Estimated by a model fitted to DFT

{"formula": "elemental silicon (Si)", "case": "Pd–Mn complex (Pd_Si–Mn_Si)", "xc": "ML-estimated DFT-HSE06", "binding energy (positive if they attract) (Fermi level at the valence band's top) [eV]": 0.59}
{"formula": "4H-carborundum", "sg": "P6_3mc, no. 186", "case": "Lu–Ge complex (Lu_Si–Ge_C)", "xc": "ML-estimated DFT-HSE06", "binding energy (positive if they attract) (Ge_C(+1) + Lu_Si(0) → Ge_C–Lu_Si(+1)) [eV]": 0.83}
{"formula": "α-quartz silicon dioxide", "sg": "P3_221, no. 154", "case": "Na–K complex (Na_i–K_i)", "xc": "ML-predicted DFT-HSE06", "binding energy (positive if they attract) (between neutral defects) [eV]": 3.65}
{"formula": "tetragonal SrTiO3", "sg": "I4/mcm", "case": "C on Sr's site next to Ge on Ti's site", "xc": "ML-DFT-HSE06", "binding energy (positive if they attract) (between neutral defects) [eV]": 0.1}
{"formula": "CuAu-I ordered In0.5Ga0.5As", "sg": "P-4m2, no. 115", "case": "Hf–Ba complex (Hf_Ga–Ba_In), an ordered alloy", "xc": "ML-predicted DFT-HSE06", "binding energy (positive if they attract) (Ba_In(-1) + Hf_Ga(+1) → Ba_In–Hf_Ga(0)) [eV]": 0.26}
{"formula": "gallium(III) phosphide (GaP)", "case": "vacancy–Cl complex (Vac_P–Cl_P)", "xc": "ML-predicted DFT-HSE06", "binding energy (positive if they attract) (Cl_P(+1) + v_P(-1) → Cl_P–v_P(0)) [eV]": 1.23}
{"formula": "sphalerite (zinc(II) sulfide)", "case": "Y–N complex (Y_Zn–N_S)", "xc": "ML-DFT-HSE06", "binding energy (positive if they attract) (between neutral defects) [eV]": 3.96}
{"formula": "indium gallium zinc oxide (InGaZnO4)", "sg": "P2/m, no. 10", "case": "Hf–Al complex (Hf_Zn–Al_Ga), an ordered alloy", "xc": "estimated DFT-HSE06", "binding energy (positive if they attract) (Fermi level at the conduction band's bottom) [eV]": 0.07}
{"formula": "aluminium arsenide (AlAs)", "case": "vacancy–Al complex (Vac_Al–Al_As)", "xc": "estimated DFT-HSE06", "binding energy (positive if they attract) (between neutral defects) [eV]": 2.36}
{"formula": "fluorite calcium difluoride", "case": "Ta–Ge complex (Ta_Ca–Ge_Ca)", "xc": "ML-estimated DFT-HSE06", "binding energy (positive if they attract) (Ge_Ca(-2) + Ta_Ca(0) → Ge_Ca–Ta_Ca(-2)) [eV]": 1.51}
{"formula": "HfZrO4", "sg": "Pc", "case": "Se on O's site next to Sr on Hf's site, an ordered alloy", "xc": "surrogate DFT-HSE06", "binding energy (positive if they attract) (Se_O(0) + Sr_Hf(-2) → Se_O–Sr_Hf(-2)) [eV]": 0.3}
{"formula": "cassiterite (stannic oxide)", "case": "N–Ge complex (N_i–Ge_Sn)", "xc": "ML-estimated DFT-HSE06", "binding energy (positive if they attract) (between neutral defects) [eV]": 0.33}